Neither calculated nor measured, every value below is a machine-learned model's estimate of what the named method would find. Some random noise has been added.

The ML-estimated r2SCAN+rVV10 prediction for the relaxed separation work (lower of the values for leaving the impurity on the film or on the substrate) of bixbyite-structured yttrium oxide (110) coated with palladium(001), with a sheet density of 7.6e14 O atoms per cm² at the boundary (remark: this method failed a lab check: a work of adhesion's change between two substrates) is about 1.46 J m⁻².
In this work, the impurity-modified work of separation for a layer of titanium nitride (001) on a substrate of rhenium diboride-structured rhenium diboride (11$\bar{2}$0) with 9.8 atoms of Mg per square nanometre sandwiched between them (remark: this method has passed no lab check, and failed one on pairs that react) at the ML-estimated r2SCAN+rVV10 level is about 2.0 J m⁻².
The ML-estimated r2SCAN+rVV10 value of the relaxed work of adhesion for rock salt-structured magnesium oxide (110) coated with rhodium(111), with H at a dose of 2.4e14 cm^-2 at the boundary (remark: this method failed a lab check: a work of adhesion's change between two substrates) is 2.09 J m⁻².
ML-estimated r2SCAN puts the interfacial work of separation for aluminum(111) in contact with TiSi-terminated Mn5Si3-structured pentatitanium trisilicide (0001) across an interface containing 4.2e14 N atoms per square centimetre (remark: not checked against measurements) at 2.1 J m⁻².
